Estimates, from a fitted model

UTiH (room temperature) — ML-estimated volume per atom: 15.11 Å^3
NpCuAsO (room temperature) — ML-estimated volume per atom: 15.48 Å^3
Rb4USb2O10 (room temperature) — ML-estimated volume per atom: 17.17 Å^3